compound  functional  remark  interfacial work of separation [J/m²]
ζ-Fe2N-structured V2C(111)/Os(0001) interface  ML-r2SCAN+rVV10  this method failed a lab check  4.48
FeB-structured TiSi(210)/Cu(001) interface  ML-r2SCAN+rVV10  this method failed a lab check  3.04
TaN-terminated ε-Fe2N-structured Ta2N(−12−11)/Pt(001) interface  ML-r2SCAN+rVV10  this method failed a lab check  5.22
B-terminated CuAl2-structured Mo2B(001)/Ag(111) interface  ML-r2SCAN+rVV10  this method failed a lab check  2.44
SnO2-terminated cubic perovskite-structured BaSnO3(001)/TiN(001) interface  ML-r2SCAN+rVV10  this method failed a lab check  2.03
orthorhombic perovskite-structured LaScO3(001)/Cu3Au(111) interface  ML-r2SCAN+rVV10  this method failed a lab check  1.13
Sn-terminated orthorhombic perovskite-structured CaSnO3(010)/TiN(001) interface  ML-r2SCAN+rVV10  this method failed a lab check  2.46
Si-terminated caesium chloride-structured RuSi(111)/Ni(111) interface  ML-r2SCAN+rVV10  this method failed a lab check  3.70
Al-terminated 211 MAX-structured Ti2AlN(0001)/Bi(0001) interface  ML-r2SCAN+rVV10  this method failed a lab check  0.79
K-terminated cubic perovskite-structured KMgF3(001)/CuZn(110) interface  ML-r2SCAN+rVV10  this method failed a lab check  0.28
bixbyite-structured Sc2O3(110)/In(101) interface  ML-r2SCAN+rVV10  this method failed a lab check  0.71
lithiophosphate-structured Li3PO4(010)/Na(110) interface  ML-r2SCAN+rVV10  this method failed a lab check  0.25
B-terminated CuAl2-structured Ta2B(001)/Pb(001) interface  ML-r2SCAN+rVV10  this method failed a lab check  1.67
Hf(0001) on HfSiO4(100) (zircon structure)  ML-r2SCAN+rVV10  this method failed a lab check  1.71
Na(110) on WO3(010) (monoclinic tungsten trioxide structure)  ML-r2SCAN+rVV10  this method failed a lab check  1.81
antifluorite-structured Li2O(111)/Al(001) interface  ML-r2SCAN+rVV10  this method failed a lab check  0.42
AgMg(110) on TaN(110) (rock salt structure)  ML-r2SCAN+rVV10  this method failed a lab check  2.57
Mo(110) on SrMoO4(112) (scheelite structure)  ML-r2SCAN+rVV10  this method failed a lab check  1.34
C(111) (diamond type)/Ga(010) interface  ML-r2SCAN+rVV10  this method failed a lab check  0.82
Sc-terminated aluminium diboride-structured ScB2(0001)/Au(111) interface  ML-r2SCAN+rVV10  this method failed a lab check  3.91
wurtzite-structured ZnO(10−10)/Pb(001) interface  ML-r2SCAN+rVV10  this method failed a lab check  0.74
Ta-terminated TaN(0001) (tungsten carbide type)/Ta(110) interface  ML-r2SCAN+rVV10  this method failed a lab check  5.82
orthorhombic perovskite-structured LaScO3(100)/Pt3Sn(111) interface  ML-r2SCAN+rVV10  this method failed a lab check  1.28
rutile-structured RuO2(101)/CuPd(110) interface  ML-r2SCAN+rVV10  this method failed a lab check  1.96
Cd(0001) on ScPO4(100) (zircon structure)  ML-r2SCAN+rVV10  this method failed a lab check  0.41
CuAl2-structured Ta2B(101)/Tl(0001) interface  ML-r2SCAN+rVV10  this method failed a lab check  2.16
berlinite-structured GaPO4(01−12)/Ba(110) interface  ML-r2SCAN+rVV10  this method failed a lab check  2.21
Ca-terminated orthorhombic perovskite-structured CaSnO3(010)/Tl(0001) interface  ML-r2SCAN+rVV10  this method failed a lab check  0.57
ilmenite-structured ZnTiO3(0001)/Re(0001) interface  ML-r2SCAN+rVV10  this method failed a lab check  1.29
Ni(001) on Mo2C(101) (ζ-Fe2N structure)  ML-r2SCAN+rVV10  this method failed a lab check  4.32
Nb(110) on Si-ended CoSi(111) (FeSi structure)  ML-r2SCAN+rVV10  this method failed a lab check  4.47
lithiophosphate-structured Li3PO4(010)/Fe(110) interface  ML-r2SCAN+rVV10  this method failed a lab check  0.74